In4As3S (I-42m), (101) surface by ML-r2SCAN+rVV10 => surface energy per unit area 0.44 J/m²
BeErCuS3 (Cmcm, no. 63), (170) surface by ML-r2SCAN => surface energy per unit area 0.48 J/m²
AuIn31Sb32 (P-43m), (210) surface by ML-r2SCAN+rVV10 => surface energy per unit area 0.68 J/m²
LaZr2Si (P42/n, no. 86), (101) surface by ML-r2SCAN => surface energy per unit area 1.33 J/m²
LaNiB4 (Pbam, no. 55), (010) surface by ML-r2SCAN => surface energy per unit area 1.94 J/m²
Rb2Pt(CO)4 (Imma), (101) surface by ML-r2SCAN => surface energy per unit area 0.16 J/m²
CeY2H6 (I4/mmm), (102) surface by ML-r2SCAN => surface energy per unit area 0.96 J/m²
GeNb2O7 (I4/mcm, no. 140), (110) surface by ML-r2SCAN => surface energy per unit area 0.76 J/m²
MgRh2Si (P2/m, no. 10), (001) surface by ML-r2SCAN+rVV10 => surface energy per unit area 1.75 J/m²
Rb5Ag42 (P-3), (0001) surface by ML-r2SCAN+rVV10 => surface energy per unit area 0.28 J/m²
Ag2CdGeS4 (Pc), (010) surface by ML-r2SCAN+rVV10 => surface energy per unit area 0.40 J/m²
Au2ZnSiTe3S (Cm, no. 8), (010) surface by ML-r2SCAN+rVV10 => surface energy per unit area 0.41 J/m²
Ba5Si3F (I4/mcm), (001) surface by ML-r2SCAN+rVV10 => surface energy per unit area 0.64 J/m²
Au2Al (Pnma, no. 62), (012) surface by ML-r2SCAN => surface energy per unit area 0.96 J/m²
KSb2Te4 (P-1, no. 2), (10-1) surface by ML-r2SCAN+rVV10 => surface energy per unit area 0.26 J/m²
LiCr(TeO3)2 (P21, no. 4), (001) surface by ML-r2SCAN+U => surface energy per unit area 0.64 J/m²
Sm6BeI12 (R-3, no. 148), (10-11) surface by ML-r2SCAN => surface energy per unit area 0.13 J/m²
Y6Ti2In3Pd8Au12 (P3m1, no. 156), (0001) surface by ML-r2SCAN => surface energy per unit area 0.98 J/m²
strontium pyroarsenate (C2, no. 5), (001) surface by ML-r2SCAN => surface energy per unit area 0.63 J/m²
Li2Rh2HfAl2Si (P-4m2), (001) surface by ML-r2SCAN => surface energy per unit area 1.56 J/m²
Li2Ti3Pd2PtIn3 (I-4m2, no. 119), (100) surface by ML-r2SCAN => surface energy per unit area 1.59 J/m²
ordered Hf1.5Zr0.5Pr (Pm, no. 6), (100) surface by ML-r2SCAN => surface energy per unit area 1.11 J/m²
orthoferrite TbFeO3, (010) surface by ML-r2SCAN+U => surface energy per unit area 1.53 J/m²
Na2BaF4 (Fd-3m, no. 227), (210) surface by ML-r2SCAN => surface energy per unit area 0.44 J/m²